These calculated values have been blurred a little, so none is exact

When W_{Hf}–S_{O} in monoclinic hafnium oxide (P2_1/c) is calculated with approximate HSE06 (remark: a level of S_O–W_Hf may be missing), the binding energy (positive if they attract) (between neutral defects) is -0.25 eV. When In on Ge's site next to interstitial Li in diamond-cubic Ge (Fd-3m) is calculated with approximate HSE06, the binding energy (positive if they attract) (In_Ge(-1) + Li_i(+1) → In_Ge–Li_i(0)) is 0.38 eV. We ran approximate HSE06 on O_{i}–B_{Si} in β-silicon nitride (remark: the host may rearrange around B_Si–O_i(-3); B_Si–O_i can rearrange into a lower defect; the host may rearrange around O_i(-2)) and found that its binding energy (positive if they attract) (B_Si(-1) + O_i(-2) → B_Si–O_i(-3)) is -0.42 eV. When N_{O}–As_{Si} in quartz (silica) (P3_221) is calculated with approximate HSE06 (remark: the host may rearrange around As_Si–N_O(-2)), the transition level above valence band (0/-2) is 6.04 eV. When Sn on Ga's site next to interstitial F in wurtzite GaN (P63mc) is calculated with approximate HSE06 (remark: F_i can rearrange into a lower defect), the binding energy (positive if they attract) (between neutral defects) is 3.13 eV. When H_{i}–Ta_{Zr} in monoclinic zirconia (P2_1/c) is calculated with approximate HSE06, the binding energy (positive if they attract) (Ta_Zr(0) + H_i(-1) → Ta_Zr–H_i(-1)) is 0.15 eV. We ran approximate r²SCAN on Co interstitial migration in 3C-silicon carbide (charge state +1, unpaired electrons: 2) and found that its migration barrier (in all three dimensions) is 2.04 eV. We ran approximate HSE06 on O_{i}–Si_{Ga} in beta-gallium oxide and found that its binding energy (positive if they attract) (Si_Ga(+1) + O_i(0) → Si_Ga–O_i(+1)) is -0.04 eV. When N_{O} in monoclinic ordered Hf0.5Zr0.5O2 (Pc) (alloy in an ordered configuration) is calculated with approximate HSE06, the transition level above valence band (+1/-1) is 1.57 eV. When Sn interstitial migration in θ-alumina (charge state 0) is calculated with approximate HSE06, the migration barrier (along [0 1 0]) is 0.15 eV. We ran approximate HSE06 on Fe migration by the vacancy mechanism in AlN (P63mc) (wurtzite, on Al's site, paired with a vacancy of Al, charge -3, unpaired electrons: 5) and found that its migration barrier (within the (0 0 1) plane) is 2.2 eV. We ran approximate r²SCAN on diffusion of the Cl_{F}-v_{F} complex in fluorite-type calcium fluoride (charge state +1) and found that its migration barrier (in all three dimensions) is 0.4 eV.